Estimates, from a fitted model

# ML-estimated electron affinity EA [electron volts]; ML-estimated average volume per atom [Å³]; ML-estimated optical dielectric constant; ML-estimated highest phonon frequency [cm⁻¹]; ML-estimated fusion temperature [K]
SnH6CN3Br3 is 3.57, 16.17, 3.24, 3094, 470
C2/m RhBr₃ is 5.11, 25.6, 6.0, 250, 720
CsNa₂P is 1.33, 29.2, 6.4, 202, 860
CsK₂As is 0.90, 36.6, 6.4, 126, 870
EuCdSnSe₄ is 4.29, 28.6, 7.0, 228, 1200
Cs₂Gd₂Ag₂Ge₂Se₉ is 3.45, 29.2, 6.2, 278, 1200
N₀.₇O₀.₃ is 3.29, 14.84, 2.43, 2351, 150